These calculated values have been blurred a little, so none is exact

approximate HSE gives Ge on Ga's site next to interstitial H in wurtzite GaN (space group P63mc) an E_bind for (Ge_Ga–H_i) (q = 0) from Ge_Ga (q = +1) + H_i (q = -1) (> 0 is attractive) of 0.62 eV.
approximate HSE gives a nearest-neighbor Al_Si–O_i pair in 4H-SiC (space group #186) an E_bind for (Al_Si–O_i) (q = -1) from Al_Si (q = -1) + O_i (q = 0) (> 0 is attractive) of 0.49 eV.
approximate HSE gives a nearest-neighbor F_O–N_i pair in monoclinic HfO2 (remark: F_O–N_i(-2) can rearrange into a lower defect; F_O–N_i can rearrange into a lower defect; N_i(-3) can rearrange into a lower defect; the host may rearrange around N_i(-3); N_i can rearrange into a lower defect) an E_bind for (F_O–N_i) (q = -2) from F_O (q = +1) + N_i (q = -3) (> 0 is attractive) of 1.37 eV.
approximate HSE gives a nearest-neighbor S_As–Si_Ga pair in CuAu-I ordered In0.5Ga0.5As (alloy in an ordered configuration) an E_bind for (S_As–Si_Ga) (q = +2) from S_As (q = +1) + Si_Ga (q = +1) (> 0 is attractive) of -0.67 eV.
approximate HSE predicts that Mg on Hf's site next to Ti on Hf's site in HfZrO4 (space group Pc) (an ordered alloy) (remark: the host may rearrange around Mg_Hf(0)) has an E_bind for neutral defects (> 0 is attractive) of 0.44 eV.
approximate HSE predicts that a nearest-neighbor C_O–Sn_Si pair in α-quartz SiO2 (space group #154) has an E_bind for neutral defects (> 0 is attractive) of 0.83 eV.